ML estimates (not calculations):

Ti2Al2AgPd3 in P1 / ML-r2SCAN / bulk modulus of elasticity: 149 GPa